# A fitted model's guesses for known or invented materials

Q: What does ML-r²SCAN+rVV10 give for amorphous Co67B26Zn7 oxide (remark: a learned potential made the glass)?
A: The formation energy per atom (E_form) is -1.87 eV/atom.

Q: What does ML-HSE give for amorphous As17Ge26S23Se34 (remark: a learned potential made the glass)?
A: The predicted energy gap excluding band tails is 2.27 eV.

Task: estimate the ML-r²SCAN result for LaNiZn2Al (space group Imm2).
Answer: incompressibility 85 GPa

Task: estimate the ML model of the study of a defect (r²SCAN, against HSE06's band edges, with one trapped carrier's self-interaction removed) result for N in an interstitial position in Ca4Ta2O9 (space group No. 165) (remark: further charges may be stable).
Answer: mid-gap defect formation energy in the most favourable chemical-potential limit 4.73 eV

Q: What does ML-HSE give for the (10-10) surface of Y3AsTe3 (space group No. 176) (from the bulk band edges)?
A: The ionization potential is 5.22 eV.

Q: What does ML-r²SCAN with HSE06 band edges give for the ZrZn2/Si(110) contact (remark: this method failed a lab check)?
A: The Schottky barrier height for electrons is 0.32 eV.

Task: estimate the ML-HSE result for Rb3CeP2S8 (space group P21).
Answer: predicted band gap Eg 3.37 eV

Task: estimate the ML-r²SCAN result for Co in hcp Co at 900 K.
Answer: grain-boundary segregation free energy ΔG_seg -0.10 eV

Task: estimate the ML-HSE result for a Sr-on-Na substitution in beta-NaBH4 (space group No. 137) (remark: further charges may be stable).
Answer: charge-state transition level (0/-1) referenced to the VBM 7.35 eV

Q: What does ML-r²SCAN+rVV10 give for ZnBe4Se5 (space group No. 36)?
A: The valence-band hole effective mass is 0.70 m₀.

Q: What does ML-HSE give for AgCdAsO4 (space group Pnma)?
A: The predicted band gap Eg is 2.27 eV.

Q: What does ML-r²SCAN give for Lu2Mn3O7 (space group Pnnm)?
A: The incompressibility is 155 GPa.

Task: estimate the ML-r²SCAN+rVV10 result for ZnN2O2F4 (space group No. 59).
Answer: electron effective mass m* 5.5 m₀

Task: estimate the ML-HSE06, on the structure from r²SCAN+U result for γII-Li2FeSiO4.
Answer: ε∞ 2.84

Task: estimate the ML-r²SCAN result for KNa3Ca4I12 (space group P43212).
Answer: incompressibility 15.8 GPa

Task: estimate the ML-r²SCAN result for CuPd3Au2 (space group No. 2).
Answer: heat of formation -0.08 eV/atom

Task: estimate the ML-r²SCAN result for Zr(HNO4)F2 (space group No. 3).
Answer: predicted band gap Eg 3.65 eV

Task: estimate the ML-r²SCAN+rVV10 result for Bi6GeSe10 (space group No. 166) (remark: without LO-TO splitting).
Answer: highest optical phonon frequency at Γ 189 cm-1

Q: What does ML-r²SCAN+D3 give for amorphous Te88As6Ga6 (remark: a learned potential made the glass)?
A: The formation energy per atom (ΔEf) is 0.07 eV/atom.

Task: estimate the ML-r²SCAN with HSE06 band edges result for a vacancy on the Ag sublattice in BeZn3In8Ag8S20 (space group No. 8) (under the most favorable growth conditions for the defect) (remark: further charges may be stable).
Answer: E_form (EF at midgap) 0.32 eV

Q: What does ML-r²SCAN+rVV10 give for amorphous Al39Si33Cr28 oxide (remark: a learned potential made the glass)?
A: The formation energy per atom (E_form) is -2.82 eV/atom.

Q: What does ML-DD-RSH-CAM give for interstitial Sc in Sr3Sc2O6 (space group I4/mmm) (remark: further charges may be stable)?
A: The charge-state transition level (+1/0) referenced to the VBM is 4.87 eV.

Task: estimate the ML-r²SCAN+rVV10 with HSE06 band edges result for Ca on Rb's site in Rb3Ca2PaS6 (space group C2/m) (in the growth that favours it most) (remark: further charges may be stable).
Answer: E_form (EF at midgap) -0.19 eV

Q: What does ML-r²SCAN+rVV10 with HSE06 band edges give for Pnma CaSc2O4(001) on P4/nmm WO3(001)?
A: The valence band offset ΔEv (positive if lower in WO3) is 1.03 eV.